| compound | symmetry | system | functional | remark | result |
|---|---|---|---|---|---|
| rhombohedral Tl<sub>5</sub>Zn | R32 | - | ML-r²SCAN | - | reflectance at 650 nm 78.3 % |
| tetragonal AlMg<sub>3</sub>Nb<sub>4</sub> | P4/mmm | - | ML-r²SCAN | - | σ<sub>abs</sub>/V for a small spherical nanoparticle in water at λ = 400–700 nm 13.6 μm²/μm³ |
| tetragonal AgInMo<sub>2</sub>O<sub>8</sub> | I-4 | - | ML-r²SCAN | - | lower limit of lattice thermal conductivity 0.97 W m-1 K-1 |
| tetragonal CoGeLi<sub>2</sub> | P-42<sub>1</sub>m | - | ML-r²SCAN | - | elastic constant C<sub>44</sub> 55.3 GPa |
| tetragonal In<sub>3</sub>Pt<sub>4</sub>SnZr<sub>2</sub> | P-4m2 | - | ML-r²SCAN | - | DOS at the Fermi level 0.356 per eV per atom |
| Ta3Be3Zn2B15Pt2W15 | Pmm2 | - | ML-r²SCAN | - | DOS at the Fermi level 0.235 per eV per atom |
| glassy Ni-B-Co (12 at.% B and 9 at.% Co, balance Ni) | - | - | ML-r²SCAN | a learned potential made the glass | average bond distance 2.417 Å |
| Cs2GeSe3S | Pnma | at 300 K | ML-r²SCAN+rVV10 | - | phonon frequency below which 90% of the heat is carried 50.5 cm^-1 |
| rhombohedral Au<sub>4</sub>CaIn<sub>2</sub>Mg | R-3m | - | ML-r²SCAN | - | modulus of elasticity in tension 45.9 GPa |
| tetragonal Ga<sub>5</sub>RuZr | P4/mmm | - | ML-r²SCAN | - | elastic constant C<sub>44</sub> 57.4 GPa |
| Ag2HgAuCl6 | C2/m | - | ML-r²SCAN+rVV10 | - | formation energy per atom including spin-orbit coupling -0.64 eV atom⁻¹ |
| Li2CdIn2Se5 | C2221 | - | ML-r²SCAN | - | total magnetic moment per atom 0.000 μB per atom |